Approximate values from a learned model:

1. Ba2MgWO6(110) (Fm-3m)/Cu2O(110) (Pn-3m) heterojunction: ML-r2SCAN+rVV10 with HSE06 band edges VBM of Ba2MgWO6 relative to Cu2O -2.5 eV
2. tetragonal FeRhTeO6 (P42nm, #102): ML-r2SCAN+U and HSE06 static k value 13
3. trigonal Zr3TaBe4Ge4 (P-3m1, #164): ML-r2SCAN bulk modulus 143 GPa
4. Ge–Sb–Te–Se glass (16 at.% Ge, 24 at.% Sb, 13 at.% Te and 47 at.% Se): ML-r2SCAN with HSE06's shift (remark: a learned potential made the glass; this method failed a lab check) estimated E_Tauc 1.2 eV
5. tetragonal ZnBeGe2N4(100) slab (I-4, #82): ML-RPBE E_ads(H) from RPBE -1.5 eV
6. TiSn3N4O2 (Ibca), neutral N vacancy, N-rich: ML-r2SCAN E_form 1.4 eV
7. monoclinic Sr3Ga2Fe2TeO14 (P2/c, #13): ML-r2SCAN rigidity modulus 47 GPa
8. amorphous SiO2/HfO2 stack with an oxide layer whose cations are 75% scandium and 25% titanium: ML-r2SCAN (remark: a learned potential made the glass; this method failed a lab check; the HfO2 is largely crystalline) ΔV_T -0.08 V